Estimates for ideal, clean interfaces

Q: What does surrogate r²SCAN+rVV10 give for half-Heusler YNiSb(110) with a fcc Ag(100) overlayer (remark: this method failed a lab check: work of separation)?
A: The work of separation is 1.8 J m-2.

Task: estimate the surrogate r²SCAN+rVV10 result for tetragonal Cr5B3(101) with a bcc Ta(110) overlayer.
Answer: work of separation 5.79 J m-2

Task: estimate the surrogate r²SCAN+rVV10 result for hexagonal CrSb(0001) with a cubic Ni3Ge(111) overlayer.
Answer: work of separation 2.74 J m-2

Task: estimate the surrogate r²SCAN+rVV10 result for trigonal GeO2(10-10) with a tetragonal KAgO(101) overlayer.
Answer: work of separation 1.12 J m-2

Task: estimate the surrogate r²SCAN+rVV10 result for R3m InSe(0001) on Pnma BaCu2S2(100).
Answer: work of separation 0.53 J m-2

Task: estimate the surrogate r²SCAN+rVV10 result for MoSi2-type OsAl2(001) with a hexagonal Pd2Si(10-10) overlayer (remark: this method failed a lab check: work of separation).
Answer: work of separation 3.47 J m-2

Q: What does surrogate r²SCAN+rVV10 give for trigonal Ta2C(0001) with a rhombohedral NiS(11-20) overlayer?
A: The work of separation is 3.88 J m-2.

Q: What does surrogate r²SCAN+rVV10 give for hexagonal NbAu2(10-11) with a hexagonal AlB2(10-11) overlayer?
A: The work of separation is 2.81 J m-2.

Q: What does surrogate r²SCAN+rVV10 give for cubic perovskite-type SrVO3(110) with an Os(0001) overlayer (remark: this method has passed no lab check, and failed one on pairs that react)?
A: The work of separation is 1.42 J m-2.

Q: What does surrogate r²SCAN+rVV10 give for orthorhombic GeAsSe(001) with an orthorhombic NiGe(001) overlayer (remark: this method failed a lab check: work of separation)?
A: The work of separation is 0.7 J m-2.

Q: What does surrogate r²SCAN+rVV10 give for P-3m1 HfTe2(0001) on Fm-3m TiC(100)?
A: The work of separation is 0.45 J m-2.

Q: What does surrogate r²SCAN+rVV10 give for tetragonal TaMoN(001) with a tetragonal Ni3P(100) overlayer?
A: The work of separation is 2.41 J m-2.